Crystal; Space group; Functional; Result
ZnPdFe; No. 164; ML-r2SCAN, quasi-harmonic to first order; mean linear thermal expansion at 300 K by r2SCAN 15 10⁻⁶/K
Ga2BaSiTe6; No. 1; ML-r2SCAN, quasi-harmonic to first order; mean linear thermal expansion at 300 K by r2SCAN 15 10⁻⁶/K
Au5AgSb; No. 123; ML-r2SCAN, quasi-harmonic to first order; mean linear thermal expansion at 300 K by r2SCAN 19 10⁻⁶/K
AgTi2V3O12; No. 167; ML-r²SCAN; mean linear thermal expansion at 300 K 3 ppm/K
V3Te4; No. 12; ML-r2SCAN, quasi-harmonic to first order; mean linear thermal expansion at 300 K by r2SCAN 14 10⁻⁶/K
SnCoZr3O7; No. 38; ML-r2SCAN, quasi-harmonic to first order; mean linear thermal expansion at 300 K by r2SCAN 7 10⁻⁶/K
Pd3RuO8; No. 71; ML-r²SCAN; mean linear thermal expansion at 300 K 5 ppm/K
TiTaC2; No. 166; ML-r2SCAN, quasi-harmonic to first order; mean linear thermal expansion at 300 K by r2SCAN 6 10⁻⁶/K